| Compound | Space group | System | Method | Remark | Result |
|---|---|---|---|---|---|
| interface between ZrRh3 and CdS(0001) | - | - | ML-r²SCAN | - | specific interface energy γi 0.08 J/m2 |
| amorphous As60B23Zn12Ba5 oxide | - | - | ML-r2SCAN+rVV10 | a learned potential made the glass | energy of formation -1.84 eV atom⁻¹ |
| Ba3In5Cu6Mo6O15 | P4/mmm | - | ML-r2SCAN+rVV10 | - | predicted band-gap energy 0.00 eV |
| Li3ScMo2Sb6 | Immm | - | ML-rev-vdW-DF2 | - | predicted band-gap energy 0.00 eV |
| Cs2C2O4 (cesium oxalate) | P21/c | point defect N_O | ML-r2SCAN with HSE06 band edges | further charges may be stable | donor level (+/0) above Ev 2.52 eV |
| amorphous SiO2/HfO2 with an oxide layer of 75% Ta and 25% Zr | - | - | ML-r²SCAN | a learned potential made the glass; this method failed a lab check; the HfO2 is largely crystalline | Vt shift -0.155 V |
| LiFePO4 | Cmcm | at 300 K | ML-r2SCAN+U | - | isotopically pure lattice thermal conductivity 6.6 W m-1 K-1 |
| C13H14ClN5 | P-1 | - | ML-HSE06 | - | predicted band-gap energy 3.84 eV |
| Sr4CrP4 | P42/nmc | - | ML-r2SCAN+rVV10 | - | plasma energy ħω_p 0.82 eV |
| palladium containing dissolved sulfur at 450 kelvin | - | - | ML-r²SCAN | - | ΔG_seg at grain boundaries -1.14 eV |
| CdTe0.0625S0.9375/AlSb0.8125As0.1875 heterostructure on a (001) In0.625Al0.375As substrate | - | - | ML-HSE06 with spin–orbit coupling | this method failed a lab check | conduction band step from CdS0.9375Te0.0625 to AlAs0.1875Sb0.8125 1.05 eV |
| SrP5 | Pnma | (010) surface | ML-r²SCAN | - | surface energy per unit area 0.59 J/m2 |